Estimated by a model fitted to DFT

rhombohedral MoB2(10-14)/tetragonal CsN3(110) by ML-estimated r2SCAN+rVV10 (remark: this method failed a lab check: work of separation) => W_sep 0.4 J m-2
cubic ZrMo2(110)/hexagonal Mo2GaC(10-10) by ML-estimated r2SCAN+rVV10 => W_sep 4.1 J m-2
rhombohedral LaCuO3(01-12)/tetragonal TaNi2(112) by ML-estimated r2SCAN+rVV10 => W_sep 6.1 J m-2
tetragonal Co2B(101)/tetragonal Zr5Te4(100) by ML-estimated r2SCAN+rVV10 => W_sep 2.4 J m-2
cubic CdTe(110)/orthorhombic BaH2(011) by ML-estimated r2SCAN+rVV10 => W_sep 1 J m-2
β-YF3-structured YF3(111) with an Os(0001) overlayer by ML-estimated r2SCAN+rVV10 (remark: this method failed a lab check: a work of adhesion's change between two substrates) => W_sep 0.7 J m-2
thortveitite-structured Sc2Si2O7(110) with a Ta(110) overlayer by ML-estimated r2SCAN+rVV10 (remark: this method failed a lab check: a work of adhesion's change between two substrates) => W_sep 1.6 J m-2
hexagonal NbAu2(11-20)/hexagonal TaSi2(0001) by ML-estimated r2SCAN+rVV10 => W_sep 3.9 J m-2